Within ML-HSE06, the Sr₂Zr₇O₁₆(011̄2) surface [R3̄, no. 148] (from the bulk band edges) is found to have an ionization potential of 7.41 eV.
the Ag₂ZnPbS₄(110) surface [I4̄2m, no. 121] (from the bulk band edges) was studied in ML-HSE06, where its ionization potential equals 6.25 eV.
Within ML-r2SCAN+U, the Mg₂ZnCo₄C₂O₁₄(102̄) surface [P1̄, no. 2] (from the bulk band edges) is found to have an ionization potential of 6.84 eV.
the Ca₄CdTe₅(0001) surface [R3̄m, no. 166] (from the bulk band edges) was studied in ML-r2SCAN+rVV10, where its ionization potential equals 5.20 eV.
Within ML-HSE06, the Na₂Li(NH₂)₃(101) surface [P4₂/m, no. 84] (from the bulk band edges) is found to have an ionization potential of 4.77 eV.
Within ML-HSE06, the Zn₂SiSe₄(001) surface [I4̄2m, no. 121] (from the bulk band edges) is found to have an ionization potential of 6.18 eV.
The (101) surface of Co2CuFeO3S [P4/nmm] (from the bulk band edges) was studied in ML-r2SCAN, where its ionization potential equals 4.88 eV.
Within ML-r2SCAN, the ZnCdO₂(111̄) surface [C2, no. 5] (from the bulk band edges) is found to have an ionization potential of 5.69 eV.
the Y₂As₄O₁₃(010) surface [C222₁, no. 20] (from the bulk band edges) was studied in ML-HSE06, where its ionization potential equals 10.17 eV.
Within ML-HSE06, the Ba₄In₂Se₅(101̄1) surface [R3̄m, no. 166] (from the bulk band edges) is found to have an ionization potential of 3.83 eV.
Within ML-r2SCAN+rVV10, the GaAl₂BO₆(120) surface [Pnma, no. 62] (from the bulk band edges) is found to have an ionization potential of 8.38 eV.
The (100) surface of BiMoO4Cl [C2/m] (from the bulk band edges) was studied in ML-r2SCAN, where its ionization potential equals 8.50 eV.